Estimates for ideal, clean interfaces

Ag(111) on B-ended ScB2(0001) (aluminium diboride structure) was studied in ML-r2SCAN+rVV10 (remark: this method has passed no lab check, and failed one on pairs that react), where its ideal work of separation equals 2.86 J/m2.
Within ML-r2SCAN+rVV10, Pm-3m Cu3Au(110) on Pnma Rb2ZnCl4(010) (remark: this method failed a lab check: work of separation) is found to have an ideal work of separation of 0.43 J/m2.
Within ML-r2SCAN+rVV10, fcc Pd(100)/CrB-type NiB(111) is found to have an ideal work of separation of 4.02 J/m2.
Within ML-r2SCAN+rVV10, P4/mmm NbIr(110) on Pm-3m KMgF3(100) (remark: this method failed a lab check: work of separation) is found to have an ideal work of separation of 1.11 J/m2.
R-3m PdCoO2(01-15) on P-3m1 BaMg2Bi2(0001) was studied in ML-r2SCAN+rVV10 (remark: this method failed a lab check: work of separation), where its ideal work of separation equals 2.18 J/m2.
cubic Co2MnSi(110)/perovskite YScO3(001) was studied in ML-r2SCAN+rVV10 (remark: this method failed a lab check: work of separation), where its ideal work of separation equals 1.74 J/m2.
P42/mnm RuO2(110) on P6/mmm LaZn5(11-21) was studied in ML-r2SCAN+rVV10, where its ideal work of separation equals 2.9 J/m2.
orthorhombic Ru5Si3(010)/tetragonal ZnCN2(110) was studied in ML-r2SCAN+rVV10 (remark: this method failed a lab check: work of separation), where its ideal work of separation equals 1.23 J/m2.
C40 NbGe2(10-10)/trigonal SiO2(10-11) was studied in ML-r2SCAN+rVV10 (remark: this method failed a lab check: work of separation), where its ideal work of separation equals 2.22 J/m2.
Within ML-r2SCAN+rVV10, trigonal IrGe4(0001)/fcc Rh(100) is found to have an ideal work of separation of 4.2 J/m2.
Within ML-r2SCAN+rVV10, fcc Ag(110)/cubic MgAg(110) is found to have an ideal work of separation of 2.05 J/m2.
hexagonal YB2(10-10)/rock-salt InTe(100) was studied in ML-r2SCAN+rVV10, where its ideal work of separation equals 1.84 J/m2.
Fm-3m ThN(100) on Pnma CaTiO3(010) was studied in ML-r2SCAN+rVV10 (remark: this method failed a lab check: work of separation), where its ideal work of separation equals 2.01 J/m2.
P-3m1 Co2AlSi2(0001) on P4mm PbTiO3(100) was studied in ML-r2SCAN+rVV10 (remark: this method failed a lab check: work of separation), where its ideal work of separation equals 1.19 J/m2.
X1-La2SiO5(10-1)/cubic Rb2TeCl6(110) was studied in ML-r2SCAN+rVV10, where its ideal work of separation equals 0.29 J/m2.
CsCl-type SmRh(110)/TaN(10-11) [P-62m] was studied in ML-r2SCAN+rVV10, where its ideal work of separation equals 3.04 J/m2.